{"compound": "LuAsO₄", "space_group": "Cmcm", "system": "(112)-oriented surface, from the bulk band edges", "method": "ML-HSE06", "E_vac − E_VBM [eV]": 8.85}
{"compound": "Mg₂Cd₁₀In₃Te₂₀Au₅", "space_group": "P1̄", "method": "ML-HSE06", "estimated E_gap [eV]": 0.96}
{"compound": "La2AlSbO7", "space_group": "Imma", "method": "ML-r²SCAN", "effective mass (holes) [m_e]": 1.51}
{"compound": "MnSn₂F₆", "space_group": "P3̄m1", "system": "at 300 K", "method": "ML-r²SCAN+U", "lattice thermal conductivity κ_pure of isotopically pure material [W m-1 K-1]": 1.18}
{"compound": "Cd3SiO4F2", "space_group": "Pnma", "method": "ML-r²SCAN", "optical dielectric constant": 3.20}
{"compound": "NaMgWN₃", "space_group": "C2/m", "system": "(100)-oriented surface", "method": "ML-r²SCAN", "E_vac − E_VBM [eV]": 3.72}
{"compound": "SrYCuSe₃", "space_group": "P2₁/m", "method": "ML-r²SCAN+rVV10", "m_e* [m_e]": 0.49}
{"compound": "K₃Ga₂As₃", "space_group": "P2₁/m", "system": "native potassium interstitial (Kᵢ)", "method": "ML-r²SCAN+rVV10 with HSE06 band edges", "remark": "further charges may be stable", "trap level E_t − E_v (+1/0) [eV]": 1.49}
{"compound": "V9InSn2", "space_group": "P-3c1", "method": "ML-r²SCAN", "E_f [eV/atom]": -0.09}
{"compound": "Zn₄H₂SCl₄", "space_group": "Cmc2₁", "system": "hydrogen-site nickel (Ni_{H})", "method": "ML-r²SCAN with HSE06 band edges", "remark": "further charges may be stable", "trap level E_t − E_v (0/−1) [eV]": 3.32}
{"compound": "wolframite-structured MgWO₄ (010)/Cr (110) interface", "method": "ML-r²SCAN+rVV10", "remark": "this method failed a lab check", "work of separation W_sep [J m-2]": 1.34}
{"compound": "Y (0001)/ML SnS contact", "method": "ML-r²SCAN+rVV10 with HSE06 band edges", "remark": "this method failed a lab check", "barrier height Φ_Bn [eV]": 0.91}